compound & theory & remark & electron barrier [eV] \\
\hline
SiGe (001)–La2Sn5 interface & ML-r²SCAN with HSE06 band edges & this method failed a lab check & 0.49 \\
AlN (0001)–TiH2 interface & ML-r²SCAN with HSE06 band edges & this method failed a lab check & 1.96 \\
α-Ga2O3 (0001)–ZrRu2 interface & ML-r²SCAN with HSE06 band edges & this method failed a lab check & 0.29 \\
Ge (111)–V interface & ML-r²SCAN with HSE06 band edges & this method failed a lab check & 0.59 \\
Si (110)–ErAs interface, with interfacial Cl & ML-r²SCAN with HSE06 band edges & this method failed a lab check; 4f levels left out & 0.55 \\
3C-SiC (001)–YB12 interface & ML-r²SCAN with HSE06 band edges & this method failed a lab check & 0.48 \\
H-terminated diamond (001)–ScGe interface & ML-r²SCAN with HSE06 band edges & this method failed a lab check & 4.52 \\
WIr3 on Si(001) & ML-r²SCAN with HSE06 band edges & this method failed a lab check & 0.61 \\